Approximate values from a learned model for possibly hypothetical materials:

ML-HSE06 run on O14P5Tm (P-3m1) (remark: 4f levels left out) finished: estimated band-gap energy = 7.45 eV
ML-HSE06 run on MoO5Zn2 (P1) finished: estimated band-gap energy = 3.84 eV
ML-HSE06 run on RbHgInCl6 (C2) finished: estimated band-gap energy = 4.30 eV
ML-evGW0 run on Mn6NbO8 (Cmmm) finished: estimated band-gap energy = 2.13 eV
ML-HSE06 run on Al6Cl18KSrTl (R3) finished: estimated band-gap energy = 5.53 eV
ML-HSE06 run on Cr6Ga3O14Y12 (P1) finished: estimated band-gap energy = 0.04 eV
ML-HSE06 run on AgSn4Te5 (I4/mmm) finished: estimated band-gap energy = 0.00 eV
ML-HSE06 run on F2LiS8Si2Y3 (C2/c) finished: estimated band-gap energy = 3.58 eV
ML-HSE06 run on MgAuAs (F-43m) finished: estimated band-gap energy = 0.00 eV
ML-HSE06 run on Y2MnSbO7 (C2/m) finished: estimated band-gap energy = 2.64 eV
ML-HSE06 run on Ba3RuO5 (P4/mmm) finished: estimated band-gap energy = 0.13 eV
ML-HSE06 run on Ac2S4Se4SiTb2 (F-43m) (remark: 4f levels left out) finished: estimated band-gap energy = 2.36 eV
ML-HSE06 run on CaMg7Zn4O12 (P3m1) finished: estimated band-gap energy = 4.14 eV
ML-G0W0 with spin-orbit coupling run on Ba6Zr2Ti3SnO18 (P-3m1) finished: estimated band-gap energy = 4.54 eV
ML-HSE06 run on PdTeO3 (P21) finished: estimated band-gap energy = 2.40 eV
ML-DD-r2SCANH run on CaMgGa2Te7 (I-4) finished: estimated band-gap energy = 1.74 eV